Estimates, from a fitted model

# ML-estimated linear thermal expansion coefficient [10⁻⁶/K]; ML-estimated Young's modulus [GPa]; ML-estimated enthalpy of formation [eV/atom]
Ta4Si0.99Ge0.01Te4, 12.0 61 -0.44
Mo0.54V0.46 (Im-3m), 7.4 211 -0.13
VFeNiAg, 12.5 164 0.05
Sc0.74Zr0.26Al3, 15.1 165 -0.48
Ti0.94Pt0.06C0.961 (Fm-3m, cubic), 8.3 452 -0.96
Re7W3, 6.4 406 0.02
In4Sn3S12, 12.2 52 -0.61
SmZn13 (Fm-3c, cubic), 19.2 140 -0.21
Cr2ZrAlC2, 10.8 255 -0.44
MnSi2, 11.0 291 -0.28
Zr3Si0.24Ge0.76C2, 8.0 277 -1.00
KMgN, 19.0 81 -0.45
NdGeCoO5 (P31, trigonal), 8.5 154 -2.41
SrIn2Ge2O8, 6.9 95 -2.19
Ti0.95Nb0.05, 9.2 109 -0.02
AlS (aluminum monosulfide) (P-6m2, hexagonal), 10.8 51 -1.24
K3La3Mn2W6O26, 10.5 110 -2.63
Au0.71Ir0.29, 11.0 138 0.19
Na0.98Fe0.33Co0.67O2, 10.9 186 -1.67
LiLa4Ga3Se2O15, 13.2 112 -2.62
Mg3Ti3TlF21, 10.0 75 -3.46
Ga1.8In0.2S3, 9.1 61 -0.98
Y2GeCS7, 11.4 53 -1.17
Na2SH2O3F4, 30.7 27.7 -2.03